- HfTi2Se (Cmmm), (021) surface: ML-RPBE DFT-RPBE adsorption energy E_ads of H -1.04 eV
- SiSn (Sn fraction 0.09375)/AlGaAs (Al fraction 0.75) heterostructure, pseudomorphic on GaAs0.875P0.125(001): ML-HSE06 + spin-orbit coupling (remark: this method failed a lab check) valence band lineup (Si0.90625Sn0.09375 measured from Al0.75Ga0.25As) 0.42 eV
- BeBaHF3 (Pnma): ML-r²SCAN+rVV10 bulk modulus 59 GPa
- Ca7La3 (Cmmm): ML-DFT-r2SCAN bulk modulus 18.8 GPa
- Tm2N (10-11) (R-3m): ML-DFT-PBEsol work function φ 3.25 eV
- amorphous Hf66Bi20Ba14 oxynitride with 17% N: ML-r²SCAN+rVV10 (remark: a learned potential made the glass) tensile modulus 98 GPa
- MnMg2BiO6 (R3): ML-r²SCAN+U m_e* 1.83 m_0
- Co2RbLiF8 (Cmmm): ML-r²SCAN+U hole eff. mass 13.1 m_0
- AlRhGe2 (Cmcm), (010) surface: ML-RPBE DFT-RPBE adsorption energy E_ads of O -0.23 eV
- AuSb2P (10-17) (R-3m): ML-DFT-r2SCAN γ_surf 0.41 J m⁻²
- amorphous Sn0.78Ge0.09Ga0.08Si0.05Ox: ML-r²SCAN+rVV10 (remark: a learned potential made the glass) tensile modulus 119 GPa
- Ra4Zr3O10 (I4/mmm), at 300 K: ML-DFT-r2SCAN phonon thermal conductivity of the isotopically pure crystal 3.3 W/(m·K)
- AlTa4C3 MAX phase, Al–Ta antisite pair, charge: 0: ML-DFT-r2SCAN formation energy of a pair of neighbouring anti-site defects 2.51 eV
- Sr0.5Ca0.5SnO3/KTaO3 heterostructure, pseudomorphic on Sr0.5Ca0.5TiO3(001): an ML model of a dielectric-dependent hybrid + spin-orbit coupling (remark: this method failed a lab check) conduction band lineup (KTaO3 measured from Sr0.5Ca0.5SnO3) -0.80 eV
- Bi2Te3 monolayer on an Ir(110) electrode: ML-r²SCAN+rVV10 W_ad (unrelaxed) 3.15 J m⁻²
- GaSiCN (Pmm2): ML-r²SCAN+rVV10 bulk modulus 219 GPa
- Ni2Cu13 (P-1), (100) surface: ML-DFT-r2SCAN work function φ 4.70 eV
- OsZrP (P-62m), Os–Zr antisite pair, charge: 0: ML-DFT-r2SCAN formation energy of a pair of neighbouring anti-site defects 3.20 eV
- TiLu2S5 (C2/m): ML-DFT-HSE06 estimated energy band gap 1.60 eV
- HgBeSe2 (I-42d): ML-DFT-r2SCAN optical dielectric constant calculated with r2SCAN 7.85
- C19H13Se (C2/c): ML-r²SCAN+rVV10 formation energy from the elements 0.07 eV atom⁻¹
- amorphous Ge0.68Si0.32Ox: ML-r²SCAN+rVV10 (remark: a learned potential made the glass) mass density 3.18 g/cc
- ZnGeSb2 (I-42d): ML-r²SCAN+rVV10 (remark: without LO-TO splitting) highest phonon wavenumber at q = 0 (without LO–TO splitting) 234 1/cm
- C2H6N4O (001) (P21/c): ML-DFT-r2SCAN valence band maximum below the vacuum level 6.33 eV